Estimates, from a fitted model

Columns: ML-estimated band gap [eV]; ML-estimated atomic volume Ω [Å³ per atom]; ML-estimated Hill shear modulus [GPa]; ML-estimated formation enthalpy [eV/atom]; ML-estimated hardness [GPa]
MgNa2Si2Te6 = 1.8 30.8 10 -0.61 1.54
Ge4SnTe9 = 0.31 31.3 13 -0.15 1.46
YCdAgTe3 = 1.2 30.0 17 -0.84 1.31
Sr3Nd2Al4O12 = 5.8 11.58 100 -3.55 11.7
Pb2Ti4Sr2Na2O13 = 3.2 12.67 69 -2.83 6.2
CoVNb2O6 = 0.9 10.86 73 -2.49 11.1
VFe0.9Co0.1Sb = 0.32 16.16 58 -0.24 5.5
Pr2K2Sb2O9 = 3.9 14.97 55 -2.57 5.4
Bi0.07Sb1.93Te3 (R-3m) = 0.23 32.0 19 -0.13 0.65
Tm2S2.97Se0.03 = 2.8 23.4 34 -2.33 3.43
RbBiTe3PtO10 = 2.5 16.18 24 -1.20 4.21
WOSe = 1.4 15.98 52 -1.26 7.4
MoK2AgSe4 = 1.8 29.5 7.8 -0.79 1.03
monoclinic Cd3.5Zn0.5SiSe6 (Cc, No. 9) = 2.1 25.8 18 -0.68 2.01
Ba2SiSe2O2 = 3.6 23.4 22 -2.58 2.93
orthorhombic CuRbBr3 (Pnma, No. 62) = 1.8 29.5 6.9 -1.14 0.76